Calculated results with some random noise added

[approximate HSE06] wurtzite AlN, Zr at a site normally held by Al adjacent to Y occupying one Al site: binding energy for E_F pinned at the valence band's top = -0.37 eV
[approximate HSE06] Si-I, Pt on Si's site next to S on Si's site: neutral complex dissociation energy = 1.86 eV